This document contains no calculations or measurements, only machine-learned estimates of what each named method would give. Some random noise has been added.

Note on one In atom in place of a host Si atom at the interface of Ca (fcc) on Si(110) (remark: an idealized interface): segregation energy (best interface site versus semiconductor bulk, negative values favour pile-up) with estimated r2SCAN is -1.5 eV.
The estimated HSE06 value of the defect binding energy (pair and separate parts all uncharged, positive means bound) for the Cl_As substitutional defect directly beside one Mg atom in place of a host Ga atom in In0.5Ga0.5As, with In and Ga in alternate (001) planes (the real alloy is mostly random) is 1.76 eV.
With the estimated r2SCAN+rVV10 functional, the relaxed work of adhesion for the Ag(111)/rutile-type SnO2(100) boundary decorated with H at an areal density of 11.9 nm^-2 (remark: this method failed a lab check: a work of adhesion's change between two substrates) works out to 0.4 J/m2.
The relaxed work of separation (cost per unit area of detaching the film, with the impurity on the more favourable face) for a film of Au(111) on rock salt-type BaO(001) with F at 1/2 monolayer coverage at the interface (remark: this method failed a lab check: a work of adhesion's change between two substrates), according to estimated r2SCAN+rVV10, is about 0.9 J/m2.
Method: estimated HSE06; property: pair binding energy (energy of the isolated neutral defects minus that of the neutral pair); structure: interstitial Na next to Ba at a site normally held by Si in SiC (F-43m); value: about 2.8 eV.
System: an interstitial vanadium atom directly beside Ge on the Cd sublattice in zinc-blende CdTe (remark: all defects neutral); functional: estimated HSE06; pair binding energy: about 1.7 eV.
